| formula | symmetry | system | method | remark | result |
|---|---|---|---|---|---|
| zirconium carbide (100)/1L tin monosulfide junction | - | - | ML-r2SCAN+rVV10 | - | unrelaxed work of separation 0.9 J/m² |
| CdGa4S7 | C2 | Sb on S's site | an ML model of the study of a defect (r2SCAN, against HSE06's band edges) | further charges may be stable | defect's formation energy in mid-gap, under the growth that favours it 1.3 eV |
| glassy Se-Sb-Ga (16 at.% Sb and 9 at.% Ga, balance Se) | - | - | an ML model of a learned potential | - | density 4.8 g/cm³ |
| PdSn4 on GaN(0001) | - | - | ML-DFT-r2SCAN | - | interface energy 1.3 J/m² |
| Mn | I-43m | dilute Ta solute | ML-DFT-r2SCAN | - | heat of solution from its element -0.2 eV |
| rhombohedral Li2SbAsF12 | R-3, rhombohedral | - | ML-DFT-r2SCAN | - | electronic permittivity 2.0 |
| R-3m RbErO2(10-14) on R-3m Al4C3(0001) | - | - | ML-r2SCAN+rVV10 | this method failed a lab check | work of separation 0.8 J/m² |
| rhombohedral Bi3SbTe6 | R-3m, rhombohedral | N_{Te} center | ML-DFT-HSE06 | further charges may be stable | transition level above valence band (0/-1) 0.0 eV |